Learned estimates of DFT results for possibly hypothetical materials (not first-principles results).

When a-B15Cu5Fe80 is calculated with ML-r2SCAN meta-GGA (remark: a learned potential made the glass; the modulus is about 15% above a fully relaxed glass's), the Young's modulus is 159 GPa.
We ran ML-HSE06 hybrid DFT on triclinic RbKNaFeF6 (P-1, triclinic) and found that its electronic permittivity is 2.07.
When a tetragonal MgF2(101)/hexagonal SrPd5(10-10) stack is calculated with ML-r2SCAN+rVV10 (remark: this method failed a lab check), the work of separation is 0.88 J/m².
We ran ML-r2SCAN meta-GGA on the (001) surface of Cu16Mg8Si7CSe24S8 (Cm) and found that its surface energy is 0.43 J/m2.
When amorphous SiO2/HfO2 with an oxide layer of 75% Sc and 25% La is calculated with ML-r2SCAN meta-GGA (remark: a learned potential made the glass; this method failed a lab check; the HfO2 is largely crystalline), the threshold shift is -0.282 V.
We ran ML-r2SCAN and r2SCAN+rVV10 on triclinic Mg2In3FeAg3Te9 (P1, triclinic) and found that its electronic permittivity is 8.0.
We ran ML-r2SCAN meta-GGA on cubic TiMg16Al12 (I-43m, cubic) and found that its shear modulus is 27.5 GPa.
We ran ML-r2SCAN meta-GGA on monoclinic Zn2Ge5O12 (P2_1, monoclinic) and found that its predicted band gap is 2.87 eV.
When amorphous Si10Ge11Se79 is calculated with ML-r2SCAN+D3 (remark: a learned potential made the glass), the predicted gap without tail states is 1.83 eV.
We ran ML-HSE06 hybrid DFT on monoclinic KGaCr2O8 (C2/m, monoclinic) and found that its electronic permittivity is 3.17.
When Y3Ni6Al2 (Im-3m) is calculated with ML-r2SCAN, quasi-harmonic to first order, the mean linear thermal expansion at 300 K by r2SCAN is 11.9 10⁻⁶/K.
When the (100) surface of tetragonal LaMgInGePd (I-4m2, tetragonal) is calculated with ML-r2SCAN meta-GGA, the surface energy is 0.96 J/m2.